Surrogate-model predictions for materials that may not exist (not calculations):

At the ML-DFT (r2SCAN) level, Mg in Ti at 550 K shows a grain boundary segregation free energy of -0.17 eV. At the ML-DFT (r2SCAN) level, H in Ta at 600 K shows a grain boundary segregation free energy of -0.61 eV. At the ML-DFT (r2SCAN) level, Ti solute in hcp Co at 700 K shows a grain boundary segregation free energy of -0.31 eV. At the ML-DFT (r2SCAN) level, Y solute in Pt at 400 K shows a grain boundary segregation free energy of -0.78 eV. At the ML-DFT (r2SCAN) level, K solute in Ag at 850 K shows a grain boundary segregation free energy of -0.78 eV. At the ML-DFT (r2SCAN) level, In in Al at 650 K shows a grain boundary segregation free energy of -0.50 eV. At the ML-DFT (r2SCAN) level, Bi solute in Ru at 750 K shows a grain boundary segregation free energy of -1.03 eV. According to ML-DFT (r2SCAN), S in Cu at 650 K has a grain boundary segregation free energy of -0.97 eV. According to ML-DFT (r2SCAN), Ni in Ir at 400 K has a grain boundary segregation free energy of -0.23 eV. According to ML-DFT (r2SCAN), Be solute in hcp Co at 600 K has a grain boundary segregation free energy of -0.28 eV. According to ML-DFT (r2SCAN), Sb solute in Cu at 400 K has a grain boundary segregation free energy of -0.75 eV. At the ML-DFT (r2SCAN) level, O solute in Al at 450 K shows a grain boundary segregation free energy of -0.35 eV. At the ML-DFT (r2SCAN) level, As solute in Co at 800 K shows a grain boundary segregation free energy of -0.56 eV. At the ML-DFT (r2SCAN) level, Re in Cu at 500 K shows a grain boundary segregation free energy of -0.26 eV. According to ML-DFT (r2SCAN), B solute in Ti at 450 K has a grain boundary segregation free energy of -0.44 eV. According to ML-DFT (r2SCAN), La solute in Ag at 850 K has a grain boundary segregation free energy of -0.88 eV. At the ML-DFT (r2SCAN) level, Hf in Ag at 750 K shows a grain boundary segregation free energy of -0.08 eV. At the ML-DFT (r2SCAN) level, Mg solute in Ru at 400 K shows a grain boundary segregation free energy of -0.60 eV. At the ML-DFT (r2SCAN) level, Tc solute in W at 550 K shows a grain boundary segregation free energy of -0.64 eV. According to ML-DFT (r2SCAN), Mg solute in Pt at 700 K has a grain boundary segregation free energy of 0.04 eV. At the ML-DFT (r2SCAN) level, Sc solute in Al at 850 K shows a grain boundary segregation free energy of -0.36 eV. At the ML-DFT (r2SCAN) level, Y solute in Ru at 600 K shows a grain boundary segregation free energy of -1.12 eV. At the ML-DFT (r2SCAN) level, Sc solute in Ni at 550 K shows a grain boundary segregation free energy of -0.95 eV. At the ML-DFT (r2SCAN) level, Au in Cu at 550 K shows a grain boundary segregation free energy of -0.33 eV.